Estimated by a model fitted to DFT

Compound, Theory, Work of separation [J/m²]
Fm-3m Cs2ZrCl6(110) on F-43m InAs(110), ML-estimated r2SCAN+rVV10, 0.16
P4/nmm BiOF(001) on Fm-3m GeTe(100), ML-estimated r2SCAN+rVV10, 0.36